Machine-learning estimates, not calculations

ML-r²SCAN+rVV10 run on PdSi (011) with a Na (110) overlayer (remark: this method has passed no lab check, and failed one on pairs that react) finished: separation work = 1.6 J m⁻²
ML-r²SCAN+rVV10 run on P63/mmc Li3As(0001) on P-3m1 MgBr2(0001) finished: ideal work of separation (W_sep) = 0.3 J m⁻²
ML-r²SCAN+rVV10 run on P4/mmm NbRu(101) on P6/mmm AlB2(10-11) finished: ideal work of separation (W_sep) = 4 J m⁻²
ML-r²SCAN+rVV10 run on P6/mmm YSi₂ (10-11)/P-6m2 WN (10-10) interface finished: ideal work of separation (W_sep) = 1.4 J m⁻²
ML-r²SCAN+rVV10 run on I4/mcm Co₂B (101)/I4/mcm CuAl₂ (101) interface finished: ideal work of separation (W_sep) = 4 J m⁻²
ML-r²SCAN+rVV10 run on F-43m InP (100)/Pa-3 FeS₂ (100) interface finished: ideal work of separation (W_sep) = 1 J m⁻²
ML-r²SCAN+rVV10 run on I4/mcm Ta₅Si₃ (211)/Fm-3m Cu (100) interface finished: ideal work of separation (W_sep) = 3.7 J m⁻²
ML-r²SCAN+rVV10 run on P6₃/mmc Sr (10-11)/I-42d ZnCN₂ (110) interface (remark: this method failed a lab check: work of separation) finished: ideal work of separation (W_sep) = 1.1 J m⁻²
ML-r²SCAN+rVV10 run on P6/mmm NdGa₂ (0001)/P-31m InSiTe₃ (0001) interface (remark: this method failed a lab check: work of separation) finished: ideal work of separation (W_sep) = 1.9 J m⁻²
ML-r²SCAN+rVV10 run on I4/mmm In (001)/Fm-3m Cs₂SnCl₆ (100) interface (remark: this method failed a lab check: work of separation) finished: ideal work of separation (W_sep) = 0.2 J m⁻²
ML-r²SCAN+rVV10 run on P2₁/c Ba₂Bi₂O₅ (10-1)/P-62m CaP (10-10) interface finished: ideal work of separation (W_sep) = 1.2 J m⁻²
ML-r²SCAN+rVV10 run on Fd-3m CoCr₂O₄ (100)/Pnma SrHfO₃ (010) interface finished: ideal work of separation (W_sep) = 2.2 J m⁻²
ML-r²SCAN+rVV10 run on TiC (110) with an Ir (111) overlayer (remark: this method has passed no lab check, and failed one on pairs that react) finished: separation work = 5.1 J m⁻²
ML-r²SCAN+rVV10 run on Fm-3m Ag(111) on P63/mmc Co(10-10) finished: ideal work of separation (W_sep) = 2.7 J m⁻²
ML-r²SCAN+rVV10 run on I4/mcm Pt₃Ge (211)/Fm-3m Mg₂Sn (111) interface (remark: this method failed a lab check: work of separation) finished: ideal work of separation (W_sep) = 2.3 J m⁻²
ML-r²SCAN+rVV10 run on Pm-3m LaZn (110)/I-42d ZnGeP₂ (100) interface (remark: this method failed a lab check: work of separation) finished: ideal work of separation (W_sep) = 2.3 J m⁻²
ML-r²SCAN+rVV10 run on Fm-3m Al (111)/Pm-3m CsPbCl₃ (110) interface (remark: this method failed a lab check: work of separation) finished: ideal work of separation (W_sep) = 0.3 J m⁻²
ML-r²SCAN+rVV10 run on Fm-3m PrH₂ (110)/Fm-3m YH₂ (111) interface finished: ideal work of separation (W_sep) = 0.9 J m⁻²
ML-r²SCAN+rVV10 run on C2/m CoGe(100) on Fm-3m Rb2SnCl6(100) (remark: this method failed a lab check: work of separation) finished: ideal work of separation (W_sep) = 0.3 J m⁻²
ML-r²SCAN+rVV10 run on Pm-3m TmIn₃ (100)/I4/mcm Zr₂Ni (110) interface finished: ideal work of separation (W_sep) = 3 J m⁻²
ML-r²SCAN+rVV10 run on I4/mmm TaNi2(112) on P6/mmm HfB2(10-11) finished: ideal work of separation (W_sep) = 4.7 J m⁻²
ML-r²SCAN+rVV10 run on I4/mmm HfH2(101) on Cmcm YSi(111) finished: ideal work of separation (W_sep) = 1.8 J m⁻²
ML-r²SCAN+rVV10 run on Ia-3 AgSbF₆ (100)/I4/mmm Sr₄As₂O (001) interface finished: ideal work of separation (W_sep) = 1.5 J m⁻²
ML-r²SCAN+rVV10 run on I4₁/amd Sn (110)/P-4m2 AlInAs₂ (100) [zincblende (110)] interface (remark: this method failed a lab check: work of separation) finished: ideal work of separation (W_sep) = 0.9 J m⁻²
ML-r²SCAN+rVV10 run on Fm-3m Cu (111)/I4/mmm Sr₂TiO₄ (110) interface (remark: this method failed a lab check: work of separation) finished: ideal work of separation (W_sep) = 1 J m⁻²
ML-r²SCAN+rVV10 run on Pm-3m Na3OCl(100) on Fm-3m SnF3(100) finished: ideal work of separation (W_sep) = 1.1 J m⁻²
ML-r²SCAN+rVV10 run on Fm-3m Rb2PtCl6(111) on R-3m RbSmS2(0001) finished: ideal work of separation (W_sep) = 0.3 J m⁻²
ML-r²SCAN+rVV10 run on Fd-3m LaRh₂ (110)/P2₁/c Bi₂O₃ (10-1) interface (remark: this method failed a lab check: work of separation) finished: ideal work of separation (W_sep) = 1.8 J m⁻²
ML-r²SCAN+rVV10 run on Pm-3m HfRu(110) on Pm-3m Na3OCl(100) (remark: this method failed a lab check: work of separation) finished: ideal work of separation (W_sep) = 1.6 J m⁻²
ML-r²SCAN+rVV10 run on CuZn(110) on TiO2(101) (anatase structure) (remark: this method failed a lab check: a work of adhesion's change between two substrates) finished: separation work = 0.8 J m⁻²
ML-r²SCAN+rVV10 run on Fm-3m Co₂MnSi (111)/Fm-3m Pt (111) interface finished: ideal work of separation (W_sep) = 4.8 J m⁻²
ML-r²SCAN+rVV10 run on P63/mmc PdTe(10-10) on I4/mcm Mo5Si3(110) finished: ideal work of separation (W_sep) = 2.7 J m⁻²